Estimates, from a fitted model

For each compound: ML-estimated polycrystalline Poisson's ratio; ML-estimated Debye θ [kelvins]; ML-estimated melting point T_m [K]
KAs3O3F4 | 0.25, 210, 505
Ti0.99Zr0.01O2 (P3121, no. 152) | 0.29, 610, 1817
Ga2Lu | 0.23, 282, 1547
Ti6Ag16Si7 | 0.32, 294, 1340
NiGa2Ho2O7 | 0.30, 469, 2027
CaFe2As1.97P0.03 | 0.33, 250, 1438
VGeSbO6 (P42nm, no. 102) | 0.28, 559, 1500
V3Hf2C4N | 0.22, 601, 2830